Approximate values from a learned model for materials that may not exist (not calculations):

formula & space group & system & theory & remark & result \\
\hline
AsBiMgO5 & #2 & at T = 300 K & ML-r²SCAN & - & isotopically pure lattice thermal conductivity 4.5 W/(m K) \\
I-42m Ag2ZnSnS4(001) deposited on Fddd SrN6(011) & - & - & ML-r2SCAN+rVV10 with HSE06 band edges & - & valence offset (film less substrate) 1.99 eV \\
Ag2MnS16SrV9 & #7 & - & ML-r²SCAN & without LO-TO splitting & top optical phonon 401 cm-1 \\
amorphous Te16.4Sc12.9La3.9Ta2.5O64.3 & - & - & ML-r2SCAN+rVV10 & a learned potential made the glass & Young's modulus 67 GPa \\
R-3m NiCl2(0001) deposited on F-43m BeTe(110) & - & - & ML-r2SCAN+rVV10 with HSE06 band edges & - & valence offset (film less substrate) -2.61 eV \\
NbRh3/Si(110), with interfacial Ir & - & - & ML-r2SCAN with HSE06 band edges & this method failed a lab check & electron barrier 0.71 eV \\
Pm-3m ScPt3(100) on P21/c La2SiO5(010) & - & - & ML-r2SCAN+rVV10 with HSE06 band edges & this method failed a lab check & electron barrier 2.65 eV \\
Ni3In & P63/mmc & (10-10) surface & ML-RPBE & - & adsorption energy of N by RPBE 0.21 eV \\
Mo3Os/GaN(0001) & - & - & ML-r2SCAN with HSE06 band edges & this method failed a lab check & electron barrier 0.97 eV \\
Ag2Al2Se3Te & #5 & N replacing Te (NTe) & ML-r2SCAN+rVV10 with HSE06 band edges & further charges may be stable & transition level above valence band (0/-1) 0.12 eV \\
DySr4Si2 (dysprosium strontium silicide) & #140 & (112) surface & ML-r²SCAN & - & surface energy 0.55 J/m2 \\
GaAs/GaSb0.4375As0.5625 interface, coherently strained to (001)-oriented Zn0.625Cd0.375Se & - & - & ML-HSE06 + SOC & this method failed a lab check & electron barrier from the first layer into the second 0.19 eV \\
CaZr2O5 (calcium zirconium oxide) & #15 & (110) surface, from the bulk band edges & ML-r²SCAN & - & ionization energy 6.64 eV \\
P-4m2 InGaP2(100) [zincblende (110)] on P21/c La2SiO5(100) & - & - & ML-r2SCAN+rVV10 with HSE06 band edges & - & valence offset (film less substrate) 2.83 eV \\
ordered Mg1.5Zn0.5Cu3 (001) & #11 & - & an ML model of the study of adsorption in HSE06 (starting from r2SCAN's structures) & - & adsorption energy of H by HSE06 -0.20 eV \\
Sc-In compound ScIn & #123 & - & ML-r2SCAN+rVV10 & - & bulk modulus 75 GPa \\